None of the values below was calculated or measured; each is a machine-learned estimate of what the named method would yield. Some random noise has been added.

In the case of interstitial W at the boundary between Si (111) and a film of Nb<sub>3</sub>Ge (A15) (remark: an idealized interface), the segregation energy (best interface site versus semiconductor bulk, negative values favour pile-up) from ML-estimated r2SCAN is about -3.2 eV.
The ML-estimated r2SCAN number for the solute segregation energy (energy with the dopant at its preferred interface site less that with it in the semiconductor) of Sb on the Ge sublattice at the boundary between Ge (001) and a film of ScGe (remark: an idealized interface) is -1.0 eV.
The ML-estimated r2SCAN value of the interface segregation energy (referenced to the dopant inside the semiconductor, negative if the best interface site attracts it) for an extra C atom between lattice sites at the buried interface of Zr<sub>5</sub>Ge<sub>3</sub> (Mn5Si3 type)-covered Ge (111) (remark: an idealized interface) is -6.70 eV.
With exchange and correlation described by ML-estimated r2SCAN, the segregation energy (dopant energy at the best interface site minus that inside the semiconductor) for interstitial Ni sitting between the a-ScTaO<sub>4</sub> film and the SiGe (001) surface (remark: an idealized interface; a learned potential made the glass) is -0.2 eV.
As for Bi substituting for Si at the interface that Si (001) forms with a-In<sub>0.9</sub>P<sub>0.1</sub>O<sub>1.6</sub> (remark: an idealized interface; a learned potential made the glass), the best-site segregation energy with ML-estimated r2SCAN comes out at -0.58 eV.
What does ML-estimated r2SCAN give for the interface segregation energy of the Cu_i defect sitting between the HfC film and the SiGe (001) surface (remark: an idealized interface)? -1.6 eV.
Property: interfacial segregation energy (energy at the preferred interface site, taking the semiconductor interior as zero); system: Se occupying one Si site at the interface of Si (111) with an overlayer of NbAu<sub>2</sub> (remark: an idealized interface); ML-estimated r2SCAN value: -1.69 eV.
In ML-estimated r2SCAN, the bulk-to-interface segregation energy associated with the LaZn<sub>5</sub> (relaxed from COD 2233312)/Ge (001) heterointerface hosting a single C atom replacing Ge (remark: an idealized interface) is about -0.41 eV.
ML-estimated r2SCAN | the Ru interstitial at the interface that Si (111) forms with ErAu (remark: an idealized interface) | dopant segregation energy (positive if the dopant prefers the semiconductor interior to every interface site) | -1.20 eV
Evaluating the dopant segregation energy for the H_i defect at the Be<sub>5</sub>Au/Si (001) interface (remark: an idealized interface) with ML-estimated r2SCAN gives -0.5 eV.
Turning to one B atom in an interstitial position at the interface that Si (001) forms with RhGa (remark: an idealized interface), the ML-estimated r2SCAN bulk-to-interface segregation energy amounts to -3.0 eV.
For reference, the ML-estimated r2SCAN segregation energy (minimum dopant energy over interface sites minus its energy within the semiconductor) for the Cr<sub>3</sub>Ga (relaxed from COD 1524415)/Si (001) heterointerface hosting the Sb-on-Si substitution (remark: an idealized interface) is -1.02 eV.
